These calculated values have been blurred a little, so none is exact.

The approximate r2SCAN+rVV10 data give the W$_{ad}$ (unrelaxed) for the NbSe$_2$/ML Bi$_2$Te$_3$ contact as 0.53 J/m^2.
The approximate DFT (r2SCAN) prediction for the W$_{sep}$ (unrelaxed) of the Al$_2$O$_3$/SbW interface (remark: a learned potential made the glass) is 0.2 J/m^2.
Based on approximate DFT (r2SCAN), the W$_{sep}$ (unrelaxed) for the HfO$_2$/Pt$_3$Mo interface (remark: a learned potential made the glass) is estimated at 1.8 J/m^2.
For the W$_{sep}$ (unrelaxed) for the ZrO$_2$/Ag$_3$Sr interface (remark: a learned potential made the glass), the approximate DFT (r2SCAN) value is 1.8 J/m^2.
Turning to BeZr on amorphous HfO2 (remark: a learned potential made the glass), the approximate DFT (r2SCAN) W$_{sep}$ (unrelaxed) amounts to 3.1 J/m^2.
For a system consisting of monolayer MoTe2 on CoSi2(111), the approximate r2SCAN+rVV10 W$_{ad}$ (unrelaxed) is about 0.75 J/m^2.
Note that the approximate r2SCAN+rVV10 W$_{ad}$ (unrelaxed) for the TiTe$_2$/ML ZrS$_2$ contact is about 0.37 J/m^2.
Going by approximate r2SCAN+rVV10, the W$_{ad}$ (unrelaxed) for the TiS$_2$/ML α-In$_2$Se$_3$ (tetrahedral In down) contact should be 0.5 J/m^2.
The predicted W$_{ad}$ (unrelaxed) for the Hf(0001)/ML GaTe contact (remark: the sheet didn't stay whole), using approximate r2SCAN+rVV10, is about 1.81 J/m^2.
The approximate DFT (r2SCAN) data give the W$_{sep}$ (unrelaxed) for the HfO$_2$/Zr$_3$Zn interface (remark: a learned potential made the glass) as 3.8 J/m^2.
Our approximate DFT (r2SCAN) estimate of the W$_{sep}$ (unrelaxed) for largely disordered La on amorphous ZrO2 with 4.5 O/nm² between them (remark: a learned potential made the glass) is about 4.72 J/m^2.
For crystalline Pd on amorphous Al2O3 with 4.5 O/nm² between them (remark: a learned potential made the glass), the W$_{sep}$ (unrelaxed) at the approximate DFT (r2SCAN) level of theory is about 1.48 J/m^2.
Note on the HfO$_2$/crystalline Mo$_3$WN$_4$ interface (remark: a learned potential made the glass): W$_{sep}$ (unrelaxed) with approximate DFT (r2SCAN) is about 2.17 J/m^2.
If you need the W$_{sep}$ (unrelaxed) for the Al$_2$O$_3$/crystalline TaTi interface, with 4.5 O/nm² at the interface (remark: a learned potential made the glass), approximate DFT (r2SCAN) gives about 2.6 J/m^2.
